* N$_3$NbSr$_2$ [C2/c], neutral $\mathrm{V_{Nb}}$ center, Nb-rich: ML-DFT-r2SCAN formation energy E$_f$ 7.91 eV
* BH$_2$Ir$_2$ [Immm], neutral $\mathrm{V_{H}}$ center, H-rich: ML-DFT-r2SCAN formation energy E$_f$ 0.23 eV
* AlScSi$_2$ [P$\bar{3}$m1], neutral $\mathrm{V_{Sc}}$ center, Sc-rich: ML-DFT-r2SCAN formation energy E$_f$ 3.14 eV
* Sr6Te5 [C2/m], neutral Sr vacancy, Sr-rich: ML-r²SCAN+rVV10 formation energy E$_f$ 1.19 eV